# Estimates from a network trained on simulations for possibly hypothetical materials (not first-principles results)

| formula | functional | remark | n-type barrier height [eV] |
|---|---|---|---|
| ZnS (001) contacted by FePt | ML-r2SCAN with HSE06 band edges | this method failed a lab check | 1.5 |
| Sc5Si3 on Si(001), with segregated Al | ML-r2SCAN with HSE06 band edges | this method failed a lab check | 0.2 |
| AlGaN2 (000-1) contacted by Mg2Er | ML-r2SCAN with HSE06 band edges | this method failed a lab check; 4f levels left out | 1.5 |
| Ta2Co on GaP(001) | ML-r2SCAN with HSE06 band edges | this method failed a lab check | 1.2 |
| 4H-SiC (0001) contacted by YSn3 | ML-r2SCAN with HSE06 band edges | this method failed a lab check | 1.4 |
| PdSn3 on InGaP2(001) | ML-r2SCAN with HSE06 band edges | this method failed a lab check | 0.9 |
| BAs (001) contacted by Pd2B | ML-r2SCAN with HSE06 band edges | this method failed a lab check | 1.4 |
| HfNi2Si2 on GaAs(001) | ML-r2SCAN with HSE06 band edges | this method failed a lab check | 0.7 |
| β-Ga2O3 (001) contacted by Au3Cu | ML-r2SCAN with HSE06 band edges | this method failed a lab check | 1.4 |
| Ti3Ir on GaN(000-1) | ML-r2SCAN with HSE06 band edges | this method failed a lab check | 0.8 |
| AlGaN2 (000-1) contacted by Zr2Ni | ML-r2SCAN with HSE06 band edges | this method failed a lab check | 1.4 |
| Si (001) contacted by Pt3Te4 | ML-r2SCAN with HSE06 band edges | this method failed a lab check | 0.7 |
| AlGaN2 (000-1) contacted by Hf3Si2 | ML-r2SCAN with HSE06 band edges | this method failed a lab check | 1.7 |
| Si (111) contacted by HfSn | ML-r2SCAN with HSE06 band edges | this method failed a lab check | 0.3 |
| AlN (000-1) contacted by AuAl2 | ML-r2SCAN with HSE06 band edges | this method failed a lab check | 2.4 |
| SiGe (001) contacted by Os | ML-r2SCAN with HSE06 band edges | this method failed a lab check | 0.7 |
| AlN (000-1) contacted by Mo3Si | ML-r2SCAN with HSE06 band edges | this method failed a lab check | 2.4 |
| MgAu on AlGaAs2(001) | ML-r2SCAN with HSE06 band edges | this method failed a lab check | 1.0 |
| Si (110) contacted by VP | ML-r2SCAN with HSE06 band edges | this method failed a lab check | 0.5 |
| 3C-SiC (110) contacted by Ta2Se | ML-r2SCAN with HSE06 band edges | this method failed a lab check | 0.4 |
| Lu5Si3 on GaN(000-1) | ML-r2SCAN with HSE06 band edges | this method failed a lab check | 0.4 |
| GaN (0001) contacted by Ni3Si | ML-r2SCAN with HSE06 band edges | this method failed a lab check | 1.4 |
| ErZn12 on Ge(001) | ML-r2SCAN with HSE06 band edges | this method failed a lab check; 4f levels left out | 0.4 |
| 6H-SiC (000-1) contacted by ZrCr2 | ML-r2SCAN with HSE06 band edges | this method failed a lab check | 1.5 |
| diamond (001) contacted by Ti2Ga | ML-r2SCAN with HSE06 band edges | this method failed a lab check | 3.7 |
| AlGaN2 (10-10) contacted by Hf2Ni | ML-r2SCAN with HSE06 band edges | this method failed a lab check | 1.4 |
| LaCu2 on GaN(000-1) | ML-r2SCAN with HSE06 band edges | this method failed a lab check | 1.0 |
| HfPd3 on O-terminated diamond(001) | ML-r2SCAN with HSE06 band edges | this method failed a lab check | 3.2 |
| H-terminated diamond (111) contacted by Cr3Ge | ML-r2SCAN with HSE06 band edges | this method failed a lab check | 4.8 |
| 6H-SiC (000-1) contacted by AuCu3 | ML-r2SCAN with HSE06 band edges | this method failed a lab check | 1.1 |
| GaP (001) contacted by ErPt2 | ML-r2SCAN with HSE06 band edges | this method failed a lab check; 4f levels left out | 1.0 |
| β-Ga2O3 (100) contacted by ZrOs | ML-r2SCAN with HSE06 band edges | this method failed a lab check | 0.1 |